Rough figures, taken from calculations and perturbed at random

* baddeleyite-type HfO2, substitutional W on the Hf sublattice next to interstitial H: approximate HSE06 charge-conserving binding energy for W_Hf(0) + H_i(+1) → W_Hf–H_i(+1) 0.1 eV
* α-quartz GeO2 (space group P3121), F_O-Hf_Ge complex: approximate HSE06 binding energy (positive if they attract) (between neutral defects) 0.36 eV